{"compound": "SrPt2SnBi", "space_group": "P2_1/m", "system": "(0 1 1) facet", "method": "ML-r²SCAN", "workfunction [eV]": 3.20}
{"compound": "YNiAl", "space_group": "Pnma", "system": "(001) surface", "method": "ML-r²SCAN", "workfunction [eV]": 3.06}
{"compound": "TiCu6Zn6", "space_group": "Immm", "system": "(010) surface", "method": "ML-r²SCAN", "workfunction [eV]": 4.41}
{"compound": "Li7Mg6Pd6AgSn7", "space_group": "R3", "system": "(0001) facet", "method": "ML-r2SCAN+rVV10", "workfunction [eV]": 3.49}
{"compound": "La5Pb2Sn2", "space_group": "Cmce", "system": "(2 2 3) facet", "method": "ML-r2SCAN+rVV10", "workfunction [eV]": 3.34}
{"compound": "Y2Mo3Ge4", "space_group": "P2_1/c", "system": "(1 0 -2) facet", "method": "ML-r²SCAN", "workfunction [eV]": 3.60}
{"compound": "diniobium carbide", "space_group": "P-3m1", "system": "(01-11) facet", "method": "ML-r²SCAN", "workfunction [eV]": 4.30}
{"compound": "LiFeTa", "space_group": "P63/mmc", "system": "(21-30) surface", "method": "ML-r²SCAN", "workfunction [eV]": 3.42}
{"compound": "Ba2Ag5Ga5", "space_group": "Amm2", "system": "(111) surface", "method": "ML-r²SCAN", "workfunction [eV]": 3.27}
{"compound": "GdAl2MoC3", "space_group": "P-3m1", "system": "(0001) facet", "method": "ML-r2SCAN+rVV10", "workfunction [eV]": 3.55}
{"compound": "Sr3GaAlGe2", "space_group": "Imm2", "system": "(0 1 0) facet", "method": "ML-r²SCAN", "workfunction [eV]": 2.00}
{"compound": "Hf5HN4", "space_group": "I4/m", "system": "(100) surface", "method": "ML-r²SCAN", "workfunction [eV]": 2.96}